## Sr0.5Pb0.5SnO3/SrZrO3 on SrTiO3(001)
an ML model of a dielectric-dependent hybrid with spin–orbit coupling results
remark: this method failed a lab check
ΔE_c (SrZrO3 relative to Sr0.5Pb0.5SnO3): 1.5 eV

## interface of PbHf0.5Ge0.5O3 with SrTiO3, coherently strained to (001)-oriented LaLuO3
an ML model of a dielectric-dependent hybrid with spin–orbit coupling results
remark: this method failed a lab check
ΔE_c (SrTiO3 relative to PbHf0.5Ge0.5O3): -0.4 eV

## interface of KNb0.75Sb0.25O3 with Ba0.5Pb0.5TiO3, coherently strained to (001)-oriented Ba0.5Pb0.5SnO3
an ML model of a dielectric-dependent hybrid with spin–orbit coupling results
remark: this method failed a lab check
ΔE_c (Ba0.5Pb0.5TiO3 relative to KNb0.75Sb0.25O3): 0.3 eV

## interface of β-Al0.5Ga1.5O3 with β-Al0.5In0.25Ga1.25O3, coherently strained to (010)-oriented β-Al0.5Ga1.5O3
an ML model of a dielectric-dependent hybrid with spin–orbit coupling results
remark: this method failed a lab check
ΔE_c (β-Al0.5In0.25Ga1.25O3 relative to β-Al0.5Ga1.5O3): -0.3 eV

## interface of β-Al0.25In0.25Ga1.5O3 with β-Al0.75In0.5Ga0.75O3, coherently strained to (010)-oriented β-In0.5Ga1.5O3
an ML model of a dielectric-dependent hybrid with spin–orbit coupling results
remark: this method failed a lab check
ΔE_c (β-Al0.75In0.5Ga0.75O3 relative to β-Al0.25In0.25Ga1.5O3): 0.1 eV

## La0.5Y0.5ScO3/SrSnO3 on SrTiO3(001)
an ML model of a dielectric-dependent hybrid with spin–orbit coupling results
remark: this method failed a lab check
ΔE_c (SrSnO3 relative to La0.5Y0.5ScO3): -2.5 eV

## interface of CaZrO3 with La0.5Bi0.5LuO3, coherently strained to (001)-oriented LaScO3
an ML model of a dielectric-dependent hybrid with spin–orbit coupling results
remark: this method failed a lab check
ΔE_c (La0.5Bi0.5LuO3 relative to CaZrO3): -0.8 eV

## interface of LaInO3 with SrZrO3, coherently strained to (001)-oriented KTaO3
an ML model of a dielectric-dependent hybrid with spin–orbit coupling results
remark: this method failed a lab check
ΔE_c (SrZrO3 relative to LaInO3): 0.2 eV

## interface of NaTa0.25Sb0.75O3 with PbGeO3, coherently strained to (001)-oriented BiAl0.5Sc0.5O3
an ML model of a dielectric-dependent hybrid with spin–orbit coupling results
remark: this method failed a lab check
ΔE_c (PbGeO3 relative to NaTa0.25Sb0.75O3): -2.0 eV

## interface of La0.5Bi0.5Al0.75Sc0.25O3 with PbHf0.75Sn0.25O3, coherently strained to (001)-oriented PbSnO3
an ML model of a dielectric-dependent hybrid with spin–orbit coupling results
remark: this method failed a lab check
ΔE_c (PbHf0.75Sn0.25O3 relative to La0.5Bi0.5Al0.75Sc0.25O3): -0.1 eV

## CaTiO3/BiScO3 on SrTiO3(001)
an ML model of a dielectric-dependent hybrid with spin–orbit coupling results
remark: this method failed a lab check
ΔE_c (BiScO3 relative to CaTiO3): 0.6 eV

## interface of CaTiO3 with LaAl0.25Sc0.75O3, coherently strained to (001)-oriented Ba0.5Sr0.5Zr0.25Ge0.75O3
an ML model of a dielectric-dependent hybrid with spin–orbit coupling results
remark: this method failed a lab check
ΔE_c (LaAl0.25Sc0.75O3 relative to CaTiO3): 2.5 eV

## interface of BaSn0.25Ti0.75O3 with BaHf0.5Ti0.5O3, coherently strained to (001)-oriented BaTiO3
an ML model of a dielectric-dependent hybrid with spin–orbit coupling results
remark: this method failed a lab check
ΔE_c (BaHf0.5Ti0.5O3 relative to BaSn0.25Ti0.75O3): 0.7 eV

## interface of β-Al0.5Ga1.5O3 with β-Al1.5In0.5O3, coherently strained to (001)-oriented β-Al1.25Ga0.75O3
an ML model of a dielectric-dependent hybrid with spin–orbit coupling results
remark: this method failed a lab check
ΔE_c (β-Al1.5In0.5O3 relative to β-Al0.5Ga1.5O3): 0.3 eV

## interface of Sr0.5Pb0.5ZrO3 with Ba0.5Pb0.5Zr0.5Ge0.5O3, coherently strained to (001)-oriented Ba0.5Sr0.5TiO3
an ML model of a dielectric-dependent hybrid with spin–orbit coupling results
remark: this method failed a lab check
ΔE_c (Ba0.5Pb0.5Zr0.5Ge0.5O3 relative to Sr0.5Pb0.5ZrO3): -0.2 eV

## SrZr0.5Sn0.5O3/PbZr0.5Ti0.5O3 on BiScO3(001)
an ML model of a dielectric-dependent hybrid with spin–orbit coupling results
remark: this method failed a lab check
ΔE_c (PbZr0.5Ti0.5O3 relative to SrZr0.5Sn0.5O3): -2.0 eV

## interface of NaSbO3 with La0.5Bi0.5Lu0.5Y0.5O3, coherently strained to (001)-oriented Ba0.5Pb0.5TiO3
an ML model of a dielectric-dependent hybrid with spin–orbit coupling results
remark: this method failed a lab check
ΔE_c (La0.5Bi0.5Lu0.5Y0.5O3 relative to NaSbO3): 2.6 eV

## β-In0.25Ga1.75O3/β-Al0.75Ga1.25O3 on β-Al0.75Ga1.25O3(001)
an ML model of a dielectric-dependent hybrid with spin–orbit coupling results
remark: this method failed a lab check
ΔE_c (β-Al0.75Ga1.25O3 relative to β-In0.25Ga1.75O3): 0.9 eV

## interface of BaHf0.75Ti0.25O3 with Sr0.5Pb0.5Zr0.75Ti0.25O3, coherently strained to (001)-oriented PbZr0.75Ti0.25O3
an ML model of a dielectric-dependent hybrid with spin–orbit coupling results
remark: this method failed a lab check
ΔE_c (Sr0.5Pb0.5Zr0.75Ti0.25O3 relative to BaHf0.75Ti0.25O3): 0.0 eV

## interface of β-Al1.25Ga0.75O3 with β-Al0.75In0.5Ga0.75O3, coherently strained to (−201)-oriented β-Ga2O3
an ML model of a dielectric-dependent hybrid with spin–orbit coupling results
remark: this method failed a lab check
ΔE_c (β-Al0.75In0.5Ga0.75O3 relative to β-Al1.25Ga0.75O3): -0.8 eV

## K0.5Ag0.5TaO3/KTa0.25Nb0.75O3 on SrTiO3(001)
an ML model of a dielectric-dependent hybrid with spin–orbit coupling results
remark: this method failed a lab check
ΔE_c (KTa0.25Nb0.75O3 relative to K0.5Ag0.5TaO3): -0.7 eV

## interface of K0.5Ag0.5TaO3 with LaScO3, coherently strained to (001)-oriented SrTiO3
an ML model of a dielectric-dependent hybrid with spin–orbit coupling results
remark: this method failed a lab check
ΔE_c (LaScO3 relative to K0.5Ag0.5TaO3): 2.5 eV

## interface of PbSnO3 with KNbO3, coherently strained to (001)-oriented Sr0.5Pb0.5SnO3
an ML model of a dielectric-dependent hybrid with spin–orbit coupling results
remark: this method failed a lab check
ΔE_c (KNbO3 relative to PbSnO3): -0.6 eV

## PbGeO3/CaSn0.5Ge0.5O3 on CaTiO3(001)
an ML model of a dielectric-dependent hybrid with spin–orbit coupling results
remark: this method failed a lab check
ΔE_c (CaSn0.5Ge0.5O3 relative to PbGeO3): 2.6 eV